Learned estimates of DFT results.

[ML-r²SCAN+rVV10] Pd(111) contact to α-In₂Se₃ monolayer (octahedral In down): unrelaxed work of separation = 1.64 J/m²
[ML-r²SCAN+rVV10] Bi(0001) contact to α-In₂Se₃ monolayer (tetrahedral In down): unrelaxed work of separation = 0.24 J/m²
[ML-r²SCAN+rVV10] monolayer GaS on Ru(11-20): unrelaxed work of separation = 1.66 J/m²
[ML-r²SCAN+rVV10] VN(100) contact to arsenene monolayer: unrelaxed work of separation = 0.66 J/m²
[ML-r²SCAN+rVV10] ZrC(100) contact to HfSe₂ monolayer: unrelaxed work of separation = 0.69 J/m²
[ML-r²SCAN+rVV10] Sn(100) contact to MoSSe monolayer (Se side down): unrelaxed work of separation = 0.41 J/m²
[ML-r²SCAN+rVV10] monolayer HfSe2 on Y(10-10): unrelaxed work of separation = 2.08 J/m²
[ML-r²SCAN+rVV10] monolayer GeSe on Cu(110): unrelaxed work of separation = 1.83 J/m²
[ML-r²SCAN+rVV10] monolayer BiOBr on VS2: unrelaxed work of separation = 0.25 J/m²
[ML-r²SCAN+rVV10] VSe₂ contact to phosphorene monolayer: unrelaxed work of separation = 0.32 J/m²
[ML-r²SCAN+rVV10] Pd(100) contact to WSi₂N₄ monolayer: unrelaxed work of separation = 0.71 J/m²
[ML-r²SCAN+rVV10] monolayer MoSe2 on CoSi2(110): unrelaxed work of separation = 0.66 J/m²
[ML-r²SCAN+rVV10] Mg(101̄0) contact to PdSe₂ monolayer: unrelaxed work of separation = 2.61 J/m²
[ML-r²SCAN+rVV10] Pd(110) contact to PdSe₂ monolayer: unrelaxed work of separation = 1.90 J/m²
[ML-r²SCAN+rVV10] monolayer ZrNCl on Ir(110): unrelaxed work of separation = 0.64 J/m²
[ML-r²SCAN+rVV10] monolayer MoTe2 on TiS2: unrelaxed work of separation = 0.32 J/m²
[ML-r²SCAN+rVV10] Ir(100) contact to HfS₂ monolayer: unrelaxed work of separation = 2.03 J/m²
[ML-r²SCAN+rVV10] Ag(100) contact to GaS monolayer: unrelaxed work of separation = 0.47 J/m²
[ML-r²SCAN+rVV10] TiS₂ contact to HfSe₂ monolayer: unrelaxed work of separation = 0.24 J/m²
[ML-r²SCAN+rVV10] monolayer WSSe (S side down) on PtTe: unrelaxed work of separation = 0.33 J/m²
[ML-r²SCAN+rVV10] TiTe₂ contact to GeSe monolayer: unrelaxed work of separation = 0.33 J/m²
[ML-r²SCAN+rVV10] Pd(111) contact to PbI₂ monolayer: unrelaxed work of separation = 1.11 J/m²
[ML-r²SCAN+rVV10] In(101) contact to SnO monolayer: unrelaxed work of separation = 0.37 J/m²
[ML-r²SCAN+rVV10] monolayer HfSe2 on Cu(111): unrelaxed work of separation = 0.88 J/m²
[ML-r²SCAN+rVV10] monolayer WSi2N4 on Mo(111): unrelaxed work of separation = 0.47 J/m²
[ML-r²SCAN+rVV10] monolayer MoTe2 on 1T-TaS2: unrelaxed work of separation = 0.34 J/m²
[ML-r²SCAN+rVV10] IrTe₂ contact to Sb₂Te₃ monolayer: unrelaxed work of separation = 0.34 J/m²
[ML-r²SCAN+rVV10] monolayer Sb2Te3 on Mg(0001): unrelaxed work of separation = 0.75 J/m²
[ML-r²SCAN+rVV10] monolayer PdS2 on Mo(110): unrelaxed work of separation = 4.59 J/m²
[ML-r²SCAN+rVV10] HfSiS contact to α-In₂Se₃ monolayer (tetrahedral In down): unrelaxed work of separation = 0.29 J/m²
[ML-r²SCAN+rVV10] monolayer ZrS3 on Td-MoTe2: unrelaxed work of separation = 0.29 J/m²
[ML-r²SCAN+rVV10] Tl(0001) contact to HfSe₂ monolayer: unrelaxed work of separation = 0.55 J/m²